{"formula": "orthorhombic In3Pt3Sr", "sg": "#59", "xc": "ML-r2SCAN", "orientation-averaged linear expansion coefficient α(300 K) [ppm/°C]": 13.3}
{"formula": "orthorhombic As3Ca3In4Sb3", "sg": "#62", "xc": "ML-r²SCAN+rVV10", "orientation-averaged linear expansion coefficient α(300 K) [ppm/°C]": 12.8}
{"formula": "orthorhombic O4Y2", "sg": "#26", "xc": "ML-r2SCAN", "orientation-averaged linear expansion coefficient α(300 K) [ppm/°C]": 8.0}
{"formula": "orthorhombic Li5N4Tc", "sg": "#59", "xc": "ML-r²SCAN, quasi-harmonic to first order", "mean linear thermal expansion coefficient at 300 K from r2SCAN [ppm/°C]": 19.1}